The numbers that follow are not calculations or measurements: all are machine-learned estimates of what the specified method would give. Some random noise has been added.

Modelling the lead(001)-on-rhodium silicide (110) interface carrying 8.1e14 atoms/cm² of hydrogen (remark: this method has passed no lab check, and failed one on pairs that react) with ML-estimated r2SCAN+rVV10, one finds that the relaxed work of adhesion is 0.68 J m-2.
Applied to a defect pair of barium incorporated on the titanium sublattice and an interstitial molybdenum atom in anatase (TiO2), ML-estimated HSE06 hybrid DFT gives the pairing energy (positive if bound) for neutral defects as about 4.74 eV.
Evaluating the binding energy (positive if they attract) (between neutral defects) for the cobalt-fluorine pair (Co_i–F_i) in cubic In2O3 with ML-estimated HSE06 hybrid DFT gives 3.43 eV.
Going by ML-estimated HSE06 hybrid DFT, the E_b (neutral defects, positive if bound) for Br on O's site next to C on O's site in alpha-SnO (P4/nmm) should be 1.0 eV.
Note that the ML-estimated HSE06 hybrid DFT pairing energy (energy released on pairing) for neutral defects for a defect pair of a boron vacancy defect and a bismuth-on-boron substitution in zinc-blende AsB is about 2.28 eV.
The predicted complex binding energy for neutral defects (positive if bound) for a Mn interstitial defect paired with a Pt interstitial defect in diamond-cubic Ge, using ML-estimated HSE06 hybrid DFT, is 1.6 eV.
Result for Si-terminated trivanadium silicide (111) coated with silver(001), with carbon at an areal density of 3.5 nm^-2 at the boundary (remark: this method has passed no lab check, and failed one on pairs that react), ML-estimated r2SCAN+rVV10 level, separation energy per unit area (after relaxation, impurity kept on the side that minimizes the energy): 1.8 J m-2.
Note on tellurium substituting for Si at the silicon(001) face beneath a layer of a-Al0.6Nd0.4O1.5 (remark: an idealized interface; a learned potential made the glass): best-site segregation energy (interface minus semiconductor interior) with ML-estimated r2SCAN meta-GGA is -0.3 eV.
The binding energy (positive if they attract) (between neutral defects) obtained with ML-estimated HSE06 hybrid DFT for vanadium substituting for Ga neighboring a Co interstitial defect in cubic gallium(III) arsenide is 1.21 eV.
Here the interfacial segregation energy (energy at the preferred interface site, taking the semiconductor interior as zero) for one aluminum atom in place of a host Si atom at the SiGe(110) face beneath a layer of gadolinium monosilicide (remark: an idealized interface) is given by ML-estimated r2SCAN meta-GGA as 0.0 eV.
With the ML-estimated HSE06 hybrid DFT functional, the binding energy (positive if they attract) (between neutral defects) for a complex of substitutional Te on the O site and substitutional P on the O site (Te$_{O}$–P$_{O}$) in cubic Y$_2$O$_3$ (No. 206) works out to 1.38 eV.
Going by ML-estimated HSE06 hybrid DFT, the binding energy (positive if they attract) (between neutral defects) for H on Si's site next to Mo on Si's site in diamond cubic Si (Fd-3m) should be 2.3 eV.
The value we adopt for the ML-estimated r2SCAN meta-GGA dopant segregation energy (positive if the dopant prefers the semiconductor interior to every interface site) of cobalt disilicide on silicon(110) with a single nickel interstitial at the interface (remark: an idealized interface) is -1.31 eV.
The table lists the ML-estimated r2SCAN meta-GGA bulk-to-interface transfer energy (dopant energy at the best interface site minus that in the semiconductor) for one scandium atom in an interstitial position at the calcium/silicon(001) interface (remark: an idealized interface) as -1.0 eV.
In ML-estimated HSE06 hybrid DFT, the pairing energy (positive if bound) for neutral pair from neutral constituents associated with the O-Pd pair (O(Ge)–Pd(i)) in zinc blende GeSi (long-range-ordered alloy) is 1.98 eV.
Estimated incremental interstitial binding energy for the defect in diamond-cubic germanium made by adding a single oxygen interstitial to a vacancy whose nearest neighbours include four Al (remark: all defects neutral) (ML-estimated HSE06 hybrid DFT): 4.5 eV.
According to ML-estimated r2SCAN meta-GGA, the dopant segregation energy (best interface site relative to the semiconductor interior, negative if the interface is preferred) for one sulfur atom in place of a host Si atom in the interfacial region of barium monosilicide/silicon(001) (remark: an idealized interface) equals about -4.19 eV.
